Formula  Theory  Minimum distance across the interface d_min [angstrom]
monoclinic Al2O3(100) grown on MgSnAs2(100) [I-42d]  ML-r2SCAN+rVV10  2.24
P63/mmc C(0001) on Pnma GeSe(100)  ML-r2SCAN+rVV10  3.50
tetragonal Ca4Bi2O(001) grown on hexagonal ZnO(0001)A  ML-r2SCAN+rVV10  2.15
monoclinic ZrTe3(001) grown on tetragonal Ni2B(211), coincidence cell 3  ML-r2SCAN+rVV10  2.40
cubic TiN(100) grown on trigonal HfSe2(0001)  ML-r2SCAN+rVV10  2.85
orthorhombic In4Se3(010) grown on orthorhombic BaPdS2(110)  ML-r2SCAN+rVV10  2.75
orthorhombic LaLuO3(100) grown on cubic K2Se(110), coincidence cell 2  ML-r2SCAN+rVV10  2.56
trigonal ZrTe2(0001) grown on hexagonal V2AlC(0001)  ML-r2SCAN+rVV10  2.59
hexagonal Mg(10-10) grown on cubic LaS(100)  ML-r2SCAN+rVV10  2.58
rhombohedral RbDyS2(0001) grown on rhombohedral Ca2PI(10-14), coincidence cell 2  ML-r2SCAN+rVV10  3.57
F-43m BN(110) on Pm-3m SrTiO3(110)  ML-r2SCAN+rVV10  1.46
W(110) [Im-3m] grown on tetragonal CuGaSe2(110)  ML-r2SCAN+rVV10  2.48
cubic TiC(100) grown on cubic ZnGa2O4(100)  ML-r2SCAN+rVV10  1.87
Fm-3m LaH2(110) on Pnma Cr3C(010), fit 2  ML-r2SCAN+rVV10  1.71
Fm-3m LaN(100) on P-3m1 CaMg2Sb2(0001)  ML-r2SCAN+rVV10  2.08
tetragonal TaNi2(110) grown on cubic Li(110)  ML-r2SCAN+rVV10  2.43